Estimated by a model fitted to DFT

Within ML-predicted HSE06, Ca on Hf's site next to Re on Hf's site in monoclinic HfO2 in P21/c is found to have a neutral-state association energy of 4.97 eV.